Machine-learning estimates, not calculations

| Formula | Functional | Remark | Work of separation W$_{sep}$ [J/m^2] |
|---|---|---|---|
| F-43m CuI(110) on I-42d CuInTe2(110) | ML-r2SCAN+rVV10 | - | 0.7 |
| film of fcc Cu(100) on α-Ga(001) | ML-r2SCAN+rVV10 | - | 2.3 |
| P63/mmc WS2(0001) on R-3m B6As(01-12) | ML-r2SCAN+rVV10 | - | 0.8 |
| Fd-3m Bi2Ru2O7(111) on P-3m1 ZrS2(0001) | ML-r2SCAN+rVV10 | this method failed a lab check: work of separation | 0.8 |